Predictions of a model fitted to DFT (not calculations):

ML-DFT-r2SCAN gives cubic GdMgGa2Co4RuPt [F-43m] an absorptive part of the interband relative permittivity at 3 eV of 13.1.

ML-r2SCAN+rVV10 predicts that monoclinic Y3Sn2SbTe8 [C2/m] has a cohesive energy per atom of 4.03 eV/atom.

ML-DFT-r2SCAN predicts that tetragonal Zr4AgPd6Au12 [P4mm] has a plasma frequency along the direction where it is lowest of 2.64 eV.

ML-r2SCAN+U+rVV10 gives trigonal Ti3PtBr4Cl3 [P3] an estimated minimum direct band gap of 1.08 eV.

ML-r2SCAN+rVV10 with HSE06 band edges predicts that Pnnm InS(100) on I4/mmm Ba2ZrO4(001) has a conduction band lineup (InS measured from Ba2ZrO4) of -3.95 eV.

ML-DFT-r2SCAN predicts that tetragonal ScHfZnGa [P4mm] has a longitudinal wave velocity of 4.46 km/s.

ML-DFT-HSE06 gives triclinic ZnNiFe2O5 [P-1] a saturation magnetisation μ_0M_s of 0.003 T.

ML-r2SCAN+rVV10 shifted to the HSE06 gap predicts that rhombohedral C12H24B2F8GdRb5O21 [R32] has a theoretical maximum power conversion efficiency of a 0.5 μm thick solar cell from direct absorption of 0.0 %.

ML-DFT-r2SCAN gives tetragonal RhCu2Fe [I-4m2] an unscreened plasma energy of the conduction electrons of 5.53 eV.

ML-DFT-r2SCAN gives K3Sn2NpTe6 [C2/m] an estimated E_gap with SO coupling of 0.05 eV.

ML-r2SCAN shifted to the HSE06 gap gives tetragonal K2CaNpF8 [I-4m2] an estimated absorption threshold measured from the band-gap energy of 2.095 eV.

ML-DFT-r2SCAN predicts that tetragonal La2FeGaC [P4/mmm] has a reflectivity at 633 nm of 54.8 %.